| Formula | Space group | Method | Effective mass of holes [m₀] |
|---|---|---|---|
| Li5Ga3O6 | P1 | ML-DFT-r2SCAN | 1.90 |
| CaCu3O4 | Cmmm | ML-DFT-r2SCAN | 0.87 |